ML estimates for possibly hypothetical materials (not first-principles results):

Calculations on amorphous Mg84Pb16 oxide with ML-r²SCAN with HSE06's shift (remark: a learned potential made the glass; this method failed a lab check) yield an estimated optical band gap (Tauc) of 3.3 eV.
Calculations on glassy Y0.7Ga0.16Hf0.14O1.57 with ML-r²SCAN with HSE06's shift (remark: a learned potential made the glass; this method failed a lab check) yield an estimated optical band gap (Tauc) of 5.1 eV.
With ML-r²SCAN with HSE06's shift, we obtain for glassy Al0.89Hf0.11Ox (remark: a learned potential made the glass; this method failed a lab check) an estimated optical band gap (Tauc) of 5.9 eV.
With ML-r²SCAN with HSE06's shift, we obtain for glassy Se0.53Ge0.27Te0.2 (remark: a learned potential made the glass; this method failed a lab check) an estimated optical band gap (Tauc) of 1.2 eV.